Estimated by a model fitted to DFT

## silicon, F interstitial paired with interstitial Na
ML-predicted HSE06 results
binding energy with the Fermi level at the valence band's top: -0.15 eV

## zinc-blende SiGe [F-43m], As occupying one Ge site with Ga substituting for Si as its nearest neighbour, an ordered alloy
ML-estimated HSE06 results
binding energy of the 0 complex: 0.63 eV

## α-Al2O3 [R-3c], Te on O's site next to Ti on Al's site
estimated HSE06 results
binding energy associated with Te_O(0) + Ti_Al(+1) → Te_O–Ti_Al(+1): 0.73 eV

## monoclinic ZrO2, interstitial Cl atom and Be substituting for Zr on neighbouring sites
estimated HSE06 results
equilibrium binding energy at the host's own trapped hole's level: 1.2 eV

## 4H-SiC, Pt on C's site next to a vacancy of Si
ML-predicted HSE06 results
binding energy at E_F = mid-gap: 5.81 eV

## monoclinic Ga2O3, fluorine on the oxygen site paired with a K_i interstitial
ML-predicted HSE06 results
binding energy with pair and constituents neutral: -0.36 eV

## α-quartz SiO2 [P3221], nearest-neighbor pair of a C interstitial and C on the O site
ML-predicted HSE06 results
binding energy evaluated at the valence band's top: 0.31 eV

## diamond (C), complex of the C vacancy and a Cu_i interstitial
ML-estimated HSE06 results
binding energy of the +1 complex: 4.31 eV

## polar orthorhombic HfO2, N_O-F_i complex
estimated HSE06 results
binding energy at E_F = the host's own trapped hole's level: 0.66 eV

## wurtzite AlN [P63mc], Sr on Al's site next to interstitial vanadium (V, which isn't a vacancy)
ML-HSE06 results
binding energy (positive if they attract) (Sr_Al(-1) + vanadium_i(+2) → Sr_Al–vanadium_i(+1)): 1.59 eV

## germanium, nearest-neighbour pair of the Te_Ge substitutional defect and P at a site normally held by Ge
ML-HSE06 results
reaction energy gain for P_Ge(+1) + Te_Ge(+2) + 2 e⁻ → P_Ge–Te_Ge(+1): 0.33 eV

## wurtzite ZnO [P63mc], In at a Zn site paired with a F interstitial
ML-HSE06 results
binding energy (Fermi level at the valence band's top): -0.15 eV

## rutile GeO2, Ca_Ge-F_O pair
surrogate HSE06 results
binding energy, neutral complex from neutral partners: 4.06 eV

## rutile SnO2 [P42/mnm], Ti on the Sn site next to an extra, interstitial Cl atom
ML-predicted HSE06 results
binding energy for Ti_Sn(+1) + Cl_i(+2) → Ti_Sn–Cl_i(+3): 0.44 eV

## wurtzite GaN [P63mc], S atom occupying a N site next to interstitial Fe
ML-predicted HSE06 results
binding energy (positive if they attract) (S_N(+1) + Fe_i(+2) → S_N–Fe_i(+3)): -1.23 eV